Compound	Symmetry	System	Functional	IP [eV]
Cr$_2$Se$_2$S	C2/c, No. 15	(100) slab	ML-r2SCAN+rVV10	5.62
Y2SnS4	Fd-3m	(100) surface	ML-r2SCAN+rVV10	4.95
NbZrBiO$_6$	P-31c, No. 163	(10-10) slab	ML-r2SCAN	6.05
SnGaInHgP$_4$	I-4, No. 82	(121) slab	ML-r2SCAN	5.38
In2VO4(AsO4)	Pmc21	(140) surface	ML-r2SCAN	7.64
AlGaO$_3$	P-31m, No. 162	(2-1-11) slab	ML-r2SCAN	7.18
LaZrSbO6	C2/m	(101) surface	ML-r2SCAN	6.72
TaV3O10	I4/mmm	(110) surface	ML-r2SCAN+rVV10	7.41